Machine-learning estimates, not calculations

formula & functional & remark & work of separation [J/m²] \\
\hline
orthorhombic MoGe$_{2}$ (001)/cubic ThRh$_{3}$ (100) & estimated r²SCAN+rVV10 & - & 4.42 \\
orthorhombic Ni$_{2}$Si (001)/orthorhombic BaAg$_{2}$ (121) & estimated r²SCAN+rVV10 & - & 2.13 \\
hexagonal K$_{3}$Sb (10$\bar{1}$1)/hexagonal K$_{3}$Bi (10$\bar{1}$1) & estimated r²SCAN+rVV10 & - & 0.65 \\
orthorhombic PtGe (001)/tetragonal HfH$_{2}$ (101) & estimated r²SCAN+rVV10 & - & 2.1 \\
P63/mcm Zr5Al3C(10-10) on Pm-3m ZrRu(110) & estimated r²SCAN+rVV10 & - & 4.26 \\
R-3c AlF3(10-14) on F-43m InAs(110) & estimated r²SCAN+rVV10 & - & 0.54 \\
orthorhombic PtGe$_{2}$ (101)/cubic CuI (110) & estimated r²SCAN+rVV10 & this method failed a lab check: work of separation & 0.72 \\
Fd-3m Pd13Te3(111) on Pnnm InS(010) & estimated r²SCAN+rVV10 & this method failed a lab check: work of separation & 2 \\
Pm-3n Nb3Au(100) on I41/a CaZnF4(001) & estimated r²SCAN+rVV10 & this method failed a lab check: work of separation & 1.57 \\
cubic InAs (110)/trigonal CuScS$_{2}$ (11$\bar{2}$0) & estimated r²SCAN+rVV10 & - & 0.55 \\
Sr (111) on Ga$_{2}$O$_{3}$ (11$\bar{2}$0) (corundum type) & estimated r²SCAN+rVV10 & this method failed a lab check: a work of adhesion's change between two substrates & 2.41 \\
P6/mmm LaZn5(11-21) on Pnma Ca2Sn(100) & estimated r²SCAN+rVV10 & this method failed a lab check: work of separation & 1.49 \\
hexagonal Be (0001)/monoclinic Cu$_{6}$Sn$_{5}$ (110) & estimated r²SCAN+rVV10 & - & 1.98 \\
Pm-3m HfIr3(100) on I4/mmm Sr2ZnN2(110) & estimated r²SCAN+rVV10 & this method failed a lab check: work of separation & 2.17 \\
orthorhombic LaLuO$_{3}$ (100)/cubic PbS (110) & estimated r²SCAN+rVV10 & - & 1.03 \\
tetragonal NbAs (001)/cubic Th (111) & estimated r²SCAN+rVV10 & - & 3.48 \\
cubic ScAl$_{3}$ (111)/monoclinic CuAl (001) & estimated r²SCAN+rVV10 & - & 2.62 \\
cubic CdSe (110)/tetragonal KN$_{3}$ (100) & estimated r²SCAN+rVV10 & - & 0.38 \\
P4/mmm Sr2Nb5O9(001) on Fm-3m RbCl(100) & estimated r²SCAN+rVV10 & this method failed a lab check: work of separation & 0.5 \\
hexagonal ZrTe (10$\bar{1}$1)/HfO$_{2}$ (210) (Pca2$_{1}$) & estimated r²SCAN+rVV10 & this method failed a lab check: work of separation & 1.82 \\
CoAl (110) on CuAl2-structured Ta$_{2}$B (101) & estimated r²SCAN+rVV10 & this method has passed no lab check, and failed one on pairs that react & 4.26 \\
hexagonal Cr$_{2}$AlC (10$\bar{1}$0)/hexagonal PtSn (10$\bar{1}$1) & estimated r²SCAN+rVV10 & - & 2.16 \\
cubic PrMg$_{2}$ (100)/cubic TiW (100) [bcc (100)] & estimated r²SCAN+rVV10 & - & 2.72 \\
trigonal Ag$_{2}$F (01$\bar{1}$1)/cubic SrSe (100) & estimated r²SCAN+rVV10 & this method failed a lab check: work of separation & 0.99 \\